Estimates for ideal, clean interfaces

formula  theory  interfacial work of separation [J/m^2]
SrZn2As2(10-11) (P-3m1) grown on MgI2(01-11) (P-3m1)  surrogate r2SCAN+rVV10  0.51